Estimates, from a fitted model

Columns: ML-estimated Debye temperature [kelvins]; ML-estimated elastic modulus [gigapascals]; ML-estimated formation enthalpy [eV/atom]; ML-estimated bulk modulus [gigapascals]
HfPd₁.₄Ni₀.₆Sn = 225, 120, -0.75, 145
Nb₂Co₀.₁₂Fe₀.₈₈ = 382, 206, -0.08, 200
CaSi₃Pd = 383, 111, -0.53, 98
Ni₀.₉₆Co₀.₀₄S₂ = 420, 135, -0.43, 87
DyRuIn (Pnma) = 232, 112, -0.48, 104
Eu₅BaTe₆ (C2/m) = 179, 53, -1.95, 37.0
W₄.₄₄Re₀.₅₆F₃ = 287, 188, -0.80, 206
FeSe₁.₆₄O₀.₃₆ = 382, 157, -0.50, 101